Predictions of a model fitted to DFT for materials that may not exist (not calculations):

* AuWSe3 (space group C2/m): ML-r2SCAN+rVV10 formation enthalpy -0.31 eV atom⁻¹
* NaLi2Si2AgF12 (space group Cmc21): ML-r2SCAN meta-GGA formation enthalpy -3.14 eV atom⁻¹
* VRh4Ag2In (space group P4/mmm): ML-r2SCAN meta-GGA formation enthalpy -0.18 eV atom⁻¹
* Mo12NiGe3 (space group Ima2): ML-r2SCAN meta-GGA formation enthalpy -0.09 eV atom⁻¹
* Rh2PtAl3 (space group Cmmm): ML-r2SCAN meta-GGA formation enthalpy -1.09 eV atom⁻¹
* RbBaNbO4 (space group P212121): ML-r2SCAN meta-GGA formation enthalpy -2.88 eV atom⁻¹
* Ti2Sn3O10 (space group Pca21): ML-r2SCAN meta-GGA formation enthalpy -2.44 eV atom⁻¹
* BaZnBeGa2 (space group Imm2): ML-r2SCAN meta-GGA formation enthalpy -0.26 eV atom⁻¹
* Mn5Pd6Zn (space group Immm): ML-r2SCAN meta-GGA formation enthalpy -0.55 eV atom⁻¹
* TiTaO4 (space group P21/c): ML-r2SCAN+rVV10 formation enthalpy -3.23 eV atom⁻¹
* Hf3TiTc4 (space group Fmm2): ML-r2SCAN meta-GGA formation enthalpy -0.46 eV atom⁻¹
* YZn4Sn (space group C2/m): ML-r2SCAN meta-GGA formation enthalpy -0.27 eV atom⁻¹
* Ba5AcYHfO12 (space group C2/m): ML-r2SCANh formation enthalpy -3.05 eV atom⁻¹
* Pd2F3 (space group F-43m): ML-HSE06 hybrid DFT formation enthalpy -0.97 eV atom⁻¹
* Au2SnMoSe6 (space group Imm2): ML-r2SCAN+rVV10 formation enthalpy -0.24 eV atom⁻¹
* Sc4Sb2MoO7 (space group Immm): ML-r2SCAN+rVV10 formation enthalpy -2.83 eV atom⁻¹